1. Hf$_9$Mg$_2$Sc$_2$Zn$_{17}$Co$_6$ [C2, no. 5]: ML-r²SCAN phonon-limited resistivity at 300 K 88 μΩ cm
2. CrRu$_4$Ga$_2$Al(10-11) surface [R-3m, no. 166]: ML-r2SCAN+D4 work function 4.51 eV
3. In$_2$GaBSe$_4$ [C2/m, no. 12]: ML-r²SCAN mean lattice thermal conductivity with one isotope of each element at 300 K by the Boltzmann equation in r2SCAN 1.14 W/(m K)
4. Sr5Nb4Bi4O21 [P-3m1]: ML-r²SCAN mean linear thermal expansion at 300 K 9.9 ppm/K
5. La$_2$BiBr [R-3m, no. 166]: ML-r²SCAN estimated band gap 0.00 eV
6. MgCu$_7$O$_8$ [Cm, no. 8], N substitutional on O: ML-r2SCAN with HSE06 band edges (remark: further charges may be stable) transition level above valence band (+1/0) 0.31 eV
7. In$_3$Ga$_2$Te$_9$Ir$_6$ [P-31m, no. 162]: ML-r2SCAN+rVV10 bulk modulus 89 GPa
8. amorphous Y83S17 oxide: ML-r2SCAN+rVV10 (remark: a learned potential made the glass) formation energy -3.58 eV/atom
9. Ag$_2$HgIBr$_3$ [Cm, no. 8]: ML-r2SCAN+rVV10 hole mass 1.30 m_e
10. YNi2Ti [R-3m]: ML-r²SCAN formation energy -0.37 eV/atom
11. rhombohedral MoS$_2$(0001)/tetragonal InGaAs$_2$(001) [zincblende (100)] heterojunction: ML-r2SCAN+rVV10 with HSE06 band edges valence offset (film less substrate) -0.94 eV
12. amorphous germanium-selenium (12 at.% Ge and 88 at.% Se): an ML model of a learned potential density 4.01 g/cm³
13. Ca$_4$GeTe$_5$ [I-4, no. 82]: ML-HSE estimated band gap 2.56 eV
14. tetragonal AgAlSe$_2$(101) covered by trigonal SiTe$_2$(01-11): ML-r2SCAN+rVV10 (remark: this method failed a lab check) work of separation 0.41 J/m²
15. CuZn$_4$O$_5$ [P2$_1$/c, no. 14]: ML-r2SCAN+U estimated band gap 1.24 eV
16. Ti$_8$Ni$_{16}$P$_{15}$ [Immm, no. 71]: ML-r²SCAN bulk modulus 192 GPa
17. amorphous Ta-doped TeO$_2$ (22 cation % Ta): ML-r2SCAN with HSE06's shift (remark: a learned potential made the glass; this method failed a lab check) estimated Tauc gap 3.66 eV
18. BaSi$_2$ (barium silicide) [P2$_1$/m, no. 11]: ML-r²SCAN static dielectric constant 18.3
19. cubic SrO(100)/cubic PbS(111) heterojunction: ML-r2SCAN+rVV10 with HSE06 band edges valence offset (film less substrate) -1.80 eV
20. Sr12DySn3AsRh4 [No. 194]: ML-r²SCAN phonon-limited resistivity at 300 K 137 μΩ cm
21. MoO(AsO$_4$) [Pna2$_1$, no. 33]: ML-r2SCAN+U (remark: without LO-TO splitting) highest zone-center phonon frequency 1016 cm-1
22. InGaP (In content 43.75%)/MgSTe (Te content 12.5%) heterojunction, pseudomorphic on AlAs(110): ML-HSE06 + SOC (remark: this method failed a lab check) hole barrier from the first layer into the second 1.15 eV
23. amorphous Ti$_{0.7}$Sm$_{0.3}$O$_{1.85}$/1L MoTe$_2$ stack: ML-r2SCAN with hybrid band edges (remark: a learned potential made the glass; this method failed a lab check; 4f levels left out) electron barrier 0.75 eV
24. La3Si2O8Br [C2/c], at 300 K: ML-r²SCAN isotopically pure lattice thermal conductivity 1.53 W/(m K)
25. GaSb (gallium(III) antimonide) [P6$_3$mc, no. 186], Zn substitutional on Ga: ML-HSE (remark: further charges may be stable) transition level above valence band (+1/0) 0.01 eV
26. Ir$_2$Al$_3$(11-22) surface [P6$_3$/mmc, no. 194]: ML-r2SCAN+rVV10 work function 4.53 eV
27. NdBiS3 [P21/m]: ML-r²SCAN formation energy -1.42 eV/atom
28. K$_2$Ru$_6$O$_{13}$ [C2/m, no. 12]: ML-r2SCANh electronic permittivity 8.4
29. a-Si$_{23}$Al$_{10.9}$Sc$_{3.8}$O$_{50.4}$N$_{11.8}$: ML-r²SCAN (remark: a learned potential made the glass) formation energy -2.63 eV/atom
30. Sr$_3$SF$_3$ [R-3, no. 148]: ML-r²SCAN bulk modulus 51.3 GPa
31. NiSi$_2$(111)/1L MoS$_2$ contact: ML-r2SCAN+rVV10 with HSE06 band edges (remark: this method failed a lab check) electron barrier 0.50 eV
32. amorphous silicon-arsenic-antimony-selenium (11 at.% Si, 34 at.% As, 11 at.% Sb and 44 at.% Se): ML-r2SCAN+D3 (remark: a learned potential made the glass) formation energy -0.11 eV/atom